Properties predicted by machine learning (not calculations).

Formula & Symmetry & Case & Method & Remark & Result \\
\hline
trigonal Ta2Ni4VAl intermetallic & P-3m1 & - & ML-DFT-r2SCAN & - & ħω_p 2.73 eV \\
triclinic BaSnSbTe4As2 & P-1 & - & ML-DFT-HSE06 & - & predicted band gap 0.56 eV \\
Fm-3m NaBr(110) on Pmn21 Cu2HgSiSe4(110) & - & - & ML-r2SCAN+rVV10 with HSE06 band edges & - & valence band offset ΔE_v (positive if lower in Cu2HgSiSe4) -2.10 eV \\
tetragonal NaMnSb (sodium manganese antimonide) & P4/nmm & Pb on the Mn site, optimal growth conditions for forming the defect & ML-r2SCAN+rVV10 with HSE06 band edges & further charges may be stable & E_form (E_F at midgap) 1.13 eV \\
monoclinic AlIn14Si2P21 & C2/c & - & ML-DFT-r2SCAN & without LO-TO splitting & highest phonon wavenumber at q = 0 (without LO–TO splitting) 495 cm^-1 \\
(100) orthorhombic ordered Cd0.5Zn0.5Se0.5S0.5 surface & Pca21 & - & ML-r2SCAN+rVV10 & - & ionisation energy 6.17 eV \\
hexagonal Be(0001)/tetragonal InGaAs2(100) [zincblende (110)] interface & - & - & ML-r2SCAN+rVV10 with HSE06 band edges & this method failed a lab check & Schottky barrier to the conduction band -0.25 eV \\
Se & P3121 & F on Se's site, in the growth that favours it most & ML-r2SCAN+rVV10 with HSE06 band edges & further charges may be stable & E_form (E_F at midgap) 1.11 eV \\